Machine-learning estimates, not calculations

- Fm-3m TiN(100) on I41/amd Mg2NF(001): ML-r2SCAN+rVV10 (remark: this method failed a lab check: work of separation) W_sep 2.26 J m-2
- Mn5Si3-type Y5Si3(0001) on a hcp osmium(0001) substrate: ML-r2SCAN+rVV10 W_sep 3.76 J m-2
- tetragonal Ag2BaGeS4(001) on a rock-salt magnesium oxide (100) substrate: ML-r2SCAN+rVV10 W_sep 0.44 J m-2
- cubic SrHg(110) on a trigonal CaMg2Sb2(0001) substrate: ML-r2SCAN+rVV10 (remark: this method failed a lab check: work of separation) W_sep 0.94 J m-2
- B2 VTc(110) on a trigonal silica(10-10) substrate: ML-r2SCAN+rVV10 (remark: this method failed a lab check: work of separation) W_sep 3.15 J m-2
- tetragonal SrGa4(103) on a monoclinic tantalum diantimonide (20-1) substrate: ML-r2SCAN+rVV10 W_sep 1.32 J m-2
- Pm-3m TiTc(110) on C2/c MgGeO3(110): ML-r2SCAN+rVV10 (remark: this method failed a lab check: work of separation) W_sep 1.82 J m-2
- P4/nmm LaCuOSe(100) on F-43m LiAlSi(100): ML-r2SCAN+rVV10 W_sep 1.4 J m-2